Read every value below as a machine-learned estimate of what the stated method would give, not as a calculation or measurement. Some random noise has been added.

ML-HSE06 | a single Zn vacancy immediately neighbouring the Pt_Zn substitutional defect in zinc-blende ZnTe | neutral-pair binding energy (positive when the pair is more stable than its separate neutral parts) | about 1.5 eV
At the ML-HSE06 level, the defect-pair binding energy for Te on the O sublattice as a nearest neighbour of the Cr_Si substitutional defect in orthorhombic Si2N2O (remark: all defects neutral) is 1.7 eV.
ML-HSE06 | Cl substituting for Se next to an interstitial Au atom in ZnSe (F-43m) | pairing energy (isolated neutral defects minus neutral pair, positive if bound) | about 1.1 eV
Based on ML-HSE06, the binding energy (cost of moving the two defects far apart, all species neutral) for bulk 2H-WSe2 containing an empty Se lattice site and substitutional Re on the W site as nearest neighbours is estimated at about 0.56 eV.
Q: What is the ML-HSE06 pair dissociation energy (energy needed to split the neutral pair into isolated neutral defects) for C on the O sublattice with the O_i defect as its nearest neighbour in LaAlO3? A: 3.0 eV.
At the ML-HSE06 level, the defect binding energy (pair and separate parts all uncharged, positive means bound) for Co at an interstitial site captured by the V_In defect in bixbyite In2O3 is 7.8 eV.
For reference, the ML-HSE06 binding energy (energy released when two neutral defects form a neutral pair) for the 1NN complex of the Na interstitial with one P atom in place of a host Zn atom in zinc-blende ZnTe is 1.12 eV.
Question: For a single Fe interstitial and Ta at a site normally held by Zr in adjacent positions in the HfZrO4 lattice (remark: all defects neutral), what is the defect-defect binding energy in ML-HSE06? Answer: 0.28 eV.
Note that the ML-HSE06 binding energy (neutral pair relative to its separate neutral parts, positive if bound) for the first-neighbour pair formed by the O vacancy and Ti substituting for In in InGaZnO4 is -0.10 eV.
For a system consisting of the nearest-neighbour configuration of interstitial Mn and H at an interstitial site in rutile SnO2 (remark: all defects neutral), the ML-HSE06 pair binding energy is about 0.74 eV.
Turning to substitutional N on the Sb site and Cu substituting for Ga on neighbouring sites in GaSb (F-43m), the ML-HSE06 binding energy (neutral pair relative to its separate neutral parts, positive if bound) amounts to 0.0 eV.
Using ML-HSE06, we find that the binding energy (energy released when two neutral defects form a neutral pair) for the nearest-neighbour pair of one Ru atom in place of a host Zr atom and the V_Si defect in ZrSiO4 (I41/amd) is about 3.2 eV.
The entry for interstitial Cu paired with the Mo_La substitutional defect at nearest-neighbour distance in rhombohedral LaAlO3 records the ML-HSE06 pair binding energy (neutral charge states, negative if unbound) as 3.1 eV.
Next is interstitial Ni and C on the Ga sublattice side by side in GaP, where ML-HSE06 puts the pair binding energy (neutral charge states, negative if unbound) at about 1.5 eV.
